A fitted model's guesses for possibly hypothetical materials (not first-principles results).

Compound & Space group & Case & Method & Result \\
\hline
Al4Ti2Er(112) slab & I4/mmm, No. 139 & - & ML-DFT-r2SCAN & work function 3.92 eV \\
Pr4CuS3 & R-3m & (02-21) surface & ML-RPBE & adsorption energy of H by RPBE -0.54 eV \\